Surrogate-model predictions

| Formula | Method | Remark | Result |
|---|---|---|---|
| Ni3P(110) on Nb3Ge(111) | surrogate r2SCAN+rVV10 | - | work of interfacial separation 3.67 J/m2 |
| Zr(0001) on B-ended ScB2(0001) (aluminium diboride structure) | surrogate r2SCAN+rVV10 | this method has passed no lab check, and failed one on pairs that react | work of separation (WoS) 7.86 J/m2 |
| Ni2In3(01-11) on hexagonal MoS2(0001) | surrogate r2SCAN+rVV10 | this method failed a lab check: work of separation | work of interfacial separation 0.54 J/m2 |
| Na(110)/NbC(001) | surrogate r2SCAN+rVV10 | this method has passed no lab check, and failed one on pairs that react | work of separation (WoS) 0.93 J/m2 |